Surrogate-model predictions

* film of bismuth(01-12) (R-3m) on sodium phosphide (10-10) (P6_3/mmc): ML-r²SCAN+rVV10 (remark: this method failed a lab check: work of separation) work of separation 0.51 J/m²